{"compound": "Y3TiZn8", "space_group": "R3m", "method": "ML-r²SCAN", "reflectance R(λ_dip) [%]": 43.8}
{"compound": "Sc4SnSb3", "space_group": "Pm-3m, no. 221", "method": "ML-r²SCAN", "reflectance R(λ_dip) [%]": 39.2}
{"compound": "Sc6Ag3Bi12W2Au9", "space_group": "P-4m2, no. 115", "method": "ML-r2SCAN+rVV10", "reflectance R(λ_dip) [%]": 52.6}
{"compound": "Mn2Pd3Al", "space_group": "P2/m", "method": "ML-r²SCAN", "reflectance R(λ_dip) [%]": 52.4}
{"compound": "SrY(BiO3)2", "space_group": "R-3, no. 148", "method": "ML-r²SCAN", "reflectance R(λ_dip) [%]": 12.2}
{"compound": "Co4H5Si", "space_group": "C2/m, no. 12", "method": "ML-r²SCAN", "reflectance R(λ_dip) [%]": 38.5}
{"compound": "Ru3PdZn4", "space_group": "Pmmm, no. 47", "method": "ML-r²SCAN", "reflectance R(λ_dip) [%]": 48.6}
{"compound": "Zr6MgS2", "space_group": "P63mc", "method": "ML-r²SCAN", "reflectance R(λ_dip) [%]": 48.5}
{"compound": "Nb4Zn2IrRh3", "space_group": "C2/m, no. 12", "method": "ML-r²SCAN", "reflectance R(λ_dip) [%]": 55.5}
{"compound": "PdGeSi", "space_group": "Pca21", "method": "ML-r²SCAN", "reflectance R(λ_dip) [%]": 53.0}
{"compound": "La2ZnIn2N2", "space_group": "R-3m, no. 166", "method": "ML-r²SCAN", "reflectance R(λ_dip) [%]": 41.9}
{"compound": "YNb3Hf2C6", "space_group": "Imm2, no. 44", "method": "ML-r²SCAN", "reflectance R(λ_dip) [%]": 36.1}
{"compound": "Au2MnN", "space_group": "P4/mmm, no. 123", "method": "ML-r²SCAN", "reflectance R(λ_dip) [%]": 40.1}
{"compound": "TiMo2Ge6", "space_group": "C222, no. 21", "method": "ML-r²SCAN", "reflectance R(λ_dip) [%]": 52.3}
{"compound": "ZrTi2Se6", "space_group": "P-31m, no. 162", "method": "ML-r2SCAN+rVV10", "reflectance R(λ_dip) [%]": 23.3}
{"compound": "Cu3SeS", "space_group": "P21/m", "method": "ML-r2SCAN+rVV10", "reflectance R(λ_dip) [%]": 9.2}
{"compound": "SrPdPtAl2", "space_group": "I-4m2", "method": "ML-r²SCAN", "reflectance R(λ_dip) [%]": 45.5}
{"compound": "ordered Sr0.5Ca0.5GaZn", "space_group": "P-3m1, no. 164", "method": "ML-r²SCAN", "reflectance R(λ_dip) [%]": 41.1}
{"compound": "RbGa4", "space_group": "I4/mmm, no. 139", "method": "ML-r²SCAN", "reflectance R(λ_dip) [%]": 53.3}
{"compound": "Zr4SbPS2", "space_group": "P2/m, no. 10", "method": "ML-r²SCAN", "reflectance R(λ_dip) [%]": 40.0}
{"compound": "Pd3Cu2Zn3", "space_group": "Immm", "method": "ML-r²SCAN", "reflectance R(λ_dip) [%]": 49.2}
{"compound": "ScHfIn", "space_group": "P6_3/mmc, no. 194", "method": "ML-r²SCAN", "reflectance R(λ_dip) [%]": 42.6}
{"compound": "Au4NiPt3", "space_group": "Pmmm", "method": "ML-r²SCAN", "reflectance R(λ_dip) [%]": 56.1}
{"compound": "NiPbGe", "space_group": "Cmcm", "method": "ML-r²SCAN", "reflectance R(λ_dip) [%]": 54.7}
{"compound": "Np2Pt2Bi", "space_group": "P4/mbm, no. 127", "method": "ML-r²SCAN", "reflectance R(λ_dip) [%]": 45.3}
{"compound": "Sc2AgIn4Ga3", "space_group": "F-43m", "method": "ML-r²SCAN", "reflectance R(λ_dip) [%]": 61.3}
{"compound": "Sr3PtP4", "space_group": "Immm, no. 71", "method": "ML-r²SCAN", "reflectance R(λ_dip) [%]": 29.9}
{"compound": "Ti6Al2V15CuC12", "space_group": "P-6m2, no. 187", "method": "ML-r²SCAN", "reflectance R(λ_dip) [%]": 47.2}
{"compound": "Ca2ScMn3", "space_group": "Cmmm, no. 65", "method": "ML-r²SCAN", "reflectance R(λ_dip) [%]": 41.9}
{"compound": "V2W3Al", "space_group": "C2/m, no. 12", "method": "ML-r²SCAN", "reflectance R(λ_dip) [%]": 51.6}
{"compound": "LaCuZnSi2", "space_group": "I-4m2", "method": "ML-r²SCAN", "reflectance R(λ_dip) [%]": 48.3}
{"compound": "Y6Ni2Pd", "space_group": "Immm, no. 71", "method": "ML-r²SCAN", "reflectance R(λ_dip) [%]": 50.0}